Estimates, from a fitted model

For each compound: ML-estimated total thermal conductivity [W/m·K]; ML-estimated temperature of fusion [K]
LaGa3O6: 3.6 1961
CsGd(WO4)2: 2.5 1521
Eu0.9Ba0.1O: 1.9 2205
Cu0.88Ag0.1InTe0.5I1.5: 0.8 802
TlCdAgTe3: 0.38 798
Eu3.51Nd0.49Bi3: 1.3 1681
Cl14Cr6Pb: 1.1 918
Cd2Ge0.1Si0.9: 3.7 823
Si2As2Te5: 0.9 765
NiBiSO: 4.0 1176
LiAlS2: 10 1498
Li0.78Ag0.22InTe2: 1.4 985
HfMoS: 17 2230
HfFeSn: 5.4 1701
KAg2I3: 0.19 634
K9BiTe6: 0.65 1036